These calculated values have been blurred a little, so none is exact

{"compound": "alpha-quartz silicon(IV) oxide", "system": "(H_i–C_Si) defect complex", "method": "approximate DFT-HSE06", "association energy for neutral defects (> 0 is attractive) [eV]": 2.09}
{"compound": "HfO2", "space_group": "Pca21", "system": "Sr on Hf's site next to Sr on Hf's site", "method": "approximate DFT-HSE06", "remark": "the host may rearrange around Sr_Hf–Sr_Hf(+2); the host may rearrange around Sr_Hf(+1)", "association energy for (Sr_Hf–Sr_Hf)•• formed from Sr_Hf• + Sr_Hf• (> 0 is attractive) [eV]": 0.59}
{"compound": "β-Si3N4", "space_group": "P63/m", "system": "Ti on Si's site next to a vacancy of N", "method": "approximate DFT-HSE06", "association energy for Fermi level at the valence band maximum (> 0 is attractive) [eV]": 0.54}
{"compound": "alpha-Al2O3", "space_group": "R-3c", "system": "Ga on Al's site next to Ga on Al's site", "method": "approximate DFT-HSE06", "remark": "some electrons of Ga_Al–Ga_Al(-2) may be the host's own; some electrons of Ga_Al(-2) may be the host's own", "association energy for (Ga_Al–Ga_Al)′′ formed from Ga_Al′′ + Ga_Al× (> 0 is attractive) [eV]": 0.1}
{"compound": "HfZrO4", "space_group": "Pc", "system": "F on O's site next to Ga on Hf's site, an ordered alloy", "method": "approximate DFT-HSE06", "association energy for (F_O–Ga_Hf)• formed from F_O• + Ga_Hf× (> 0 is attractive) [eV]": 0.57}
{"compound": "molybdenite (moly disulfide)", "space_group": "P6_3/mmc", "system": "(H_i–Se_S) defect complex", "method": "approximate DFT-HSE06", "association energy for neutral defects (> 0 is attractive) [eV]": -0.12}
{"compound": "monoclinic zirconium(IV) oxide", "space_group": "P2_1/c", "system": "(Hf_Zr–C_O) defect complex", "method": "approximate DFT-HSE06", "association energy for Fermi level at the conduction band minimum (> 0 is attractive) [eV]": 0.04}
{"compound": "GaAs (gallium monoarsenide)", "system": "(Sn_Ga–Se_As) defect complex", "method": "approximate DFT-HSE06", "association energy for Fermi level at the conduction band minimum (> 0 is attractive) [eV]": 0.33}
{"compound": "GaN (gallium mononitride)", "system": "(Sn_Ga–Sn_Ga) defect complex", "method": "approximate DFT-HSE06", "association energy for Fermi level at the conduction band minimum (> 0 is attractive) [eV]": -0.08}
{"compound": "AlN (aluminium nitride)", "system": "(Vac_N–Sc_Al) defect complex", "method": "approximate DFT-HSE06", "association energy for (Sc_Al–Vac_N)• formed from Sc_Al× + Vac_N• (> 0 is attractive) [eV]": 0.05}
{"compound": "Si (elemental silicon)", "system": "(Ge_Si–Al_Si) defect complex", "method": "approximate DFT-HSE06", "association energy for (Al_Si–Ge_Si)′ formed from Al_Si′ + Ge_Si× (> 0 is attractive) [eV]": 0.07}
{"compound": "zinc-blende InP", "space_group": "F-43m", "system": "Mg on In's site next to Se on P's site", "method": "approximate DFT-HSE06", "association energy for Fermi level in the middle of the gap (> 0 is attractive) [eV]": 0.34}